Estimates, from a fitted model

Columns: ML-estimated forbidden gap [electron-volts]; ML-estimated Debye temperature θ_D [K]; ML-estimated incompressibility [gigapascals]; ML-estimated Young modulus [GPa]; ML-estimated enthalpy of formation ΔH_f [eV per atom]
Rb2SnI4Br2, 1.52 108 11.3 13.7 -1.1
Bi1.65In0.35Se3, 0.56 169 44.6 45.4 -0.36
silver mercury manganese iodide (Ag2Hg0.4Mn0.6I4), 2.26 97.5 17.0 16.5 -0.42
SrYO(FeO3), 2.20 472 144 173 -3.0
La3AgGeSe7, 1.98 226 56 72 -1.6
ZnI1.98Cl0.02, 4.47 126 13.8 19.5 -0.76
In0.8Al0.2CuSe2 [I-42d], 1.21 229 58 62 -0.57
Zn1.04Cu1.624Si0.31Ge0.66Au0.406Se4, 1.43 248 69 70 -0.44
orthorhombic sodium manganese oxide (Na2Mn3O4) [Ibam, #72], 2.94 448 90 101 -2.0
CsPbBr0.5Cl2.5, 2.84 143 18.9 22.5 -1.6
indium gallium copper sulfide (In0.16Ga0.84CuS2), 2.24 333 86 90 -0.72
tetragonal zinc indium aluminum telluride (ZnInAlTe4) [I-4, #82], 1.83 198 32.9 47.0 -0.54
Mg1.92Zn0.08AgInS4, 2.81 265 58 49.1 -1.1
CsAsGeS5, 2.55 193 17.0 25.9 -0.63
Al0.85Ga0.15As0.26Sb0.74, 1.45 305 61 81 -0.33
Sc0.06Bi0.94SeBr, 1.42 137 24.7 29.4 -0.59
lutetium erbium vanadium oxide (Lu0.55Er0.45VO4), 3.64 410 140 144 -3.1
Mg2SbCd4As5, 0.81 215 51 60 -0.27
Ba0.36Sr5.64TeSe5, 3.53 241 43.8 66 -2.3
monoclinic cesium titanium sulfide (Cs4Ti3S9) [P2_1/c, #14], 1.74 190 21.2 29.9 -1.5
Nd10S14O, 2.68 287 83 93 -2.5
Ag0.55Al0.68Ge0.32S2, 3.13 277 42.7 55 -0.8
Bi0.1Sb1.9Te2S, 0.42 183 40.8 48.2 -0.17
sodium lithium mercury sulfide (NaLiHgS2), 2.16 220 33.6 40.7 -0.9
Pr2Ni0.5Zn0.5O4, 2.96 385 138 163 -3.0
silver indium scandium selenide (AgInScSe3), 1.27 200 51 56 -1.0
magnesium niobium selenide (MgNb2Se4), 0.84 294 79 109 -1.1
Ge0.81Sn0.19, 0.44 312 70 96 0.02
tin yttrium oxide (Sn0.9Y0.1O2), 4.09 520 201 234 -2.1
YH(CO3)2, 6.70 478 78 89 -2.2
K4Ti4N2O13, 3.12 394 61 75 -2.4
zinc cadmium telluride (Zn0.03Cd0.97Te), 1.52 161 41.4 38.5 -0.51